ML-r²SCAN+rVV10 predicts that amorphous 73Nb₂O₅-27Ta₂O₅ (mol%) (remark: a learned potential made the glass) has a formation energy of -2.89 eV/atom.